Rough figures, taken from calculations and perturbed at random.

Density functional theory with approximate HSE06 puts the segregation energy (from the interior of In0.5Al0.5P) for Te in place of P at the interface of In0.5Al0.5P on In0.5Ga0.5P(001) (1.55×10¹⁴ per cm²) at -0.1 eV.
The predicted binding energy (positive if they attract) (between neutral defects) for F on O's site next to Ga on Hf's site in HfZrO4 (Pc, an ordered alloy), using approximate HSE06, is 4.9 eV.
If you need the segregation energy per defect for the second variant of the (11-23) grain boundary in ruthenium with its loosely packed atom missing, approximate r²SCAN (VASP, on a learned potential's structure, cutoff ev: 450, mesh ang: 32, semicore: True) gives -0.26 eV.
Evaluating the transition level above valence band (+1/0) for the vacancy-chlorine pair (VS–ClS) in 2H-moly disulfide (remark: Cl_S–v_S(+1) has its parts in two layers) with approximate HSE06 gives 0.46 eV.
For reference, the approximate r²SCAN+rVV10 unrelaxed work of separation for the Tl(0001)–ML Sb2Te3 interface is about 0.42 J/m².
For a vacancy of Ga next to a vacancy of O in beta-Ga2O3 (C2/m) (remark: a lower state of v_Ga–v_O(+2) may be missing; v_Ga–v_O can rearrange into a lower defect; v_Ga(+2) can rearrange into a lower defect; the host may rearrange around v_Ga(+2); v_Ga can rearrange into a lower defect), the approximate HSE06 binding energy (positive if they attract) (Fermi level at the host's own trapped hole's level) is about 0.18 eV.
The approximate r2SCAN value of the binding energy (positive if they attract) (W_Hf(-3) + Zr_Hf(0) → W_Hf–Zr_Hf(-3)) for W on Hf's site next to Zr on Hf's site in monoclinic HfO2 (P21/c) (remark: some electrons of W_Hf–Zr_Hf(-3) may be the host's own; some electrons of W_Hf(-3) may be the host's own) is 0.61 eV.
Using approximate PBE0, we find that the binding energy (positive if they attract) (La_Zr(+1) + La_Zr(+1) → La_Zr–La_Zr(+2)) for La on Zr's site next to La on Zr's site in ZrSiO4 (I41/amd) is about 0.1 eV.
Next is Mg on Hf's site next to Ta on Hf's site in HfZrO4 (Pc, an ordered alloy) (remark: some electrons of Mg_Hf–Ta_Hf(-5) may be the host's own; Mg_Hf–Ta_Hf(-5) may not be converged; some electrons of Ta_Hf(-3) may be the host's own), where approximate PBE0 puts the binding energy (positive if they attract) (Mg_Hf(-2) + Ta_Hf(-3) → Mg_Hf–Ta_Hf(-5)) at 0.1 eV.
If approximate HSE06 is used for F on S's site next to a vacancy of S in 2H-MoS2 (P63/mmc) (remark: F_S–v_S(+1) has its parts in two layers), the resulting binding energy (positive if they attract) (F_S(+1) + v_S(0) → F_S–v_S(+1)) is 0.10 eV.
For the binding energy (positive if they attract) (between neutral defects) of the zinc-carbon pair (ZnAl–CN) in aluminium nitride, approximate HSE06 yields 0.43 eV.
For Cu on Ga's site in zinc-blende GaAs (F-43m), the transition level below conduction band (-1/-2) expected from approximate HSE06 is 1.49 eV.
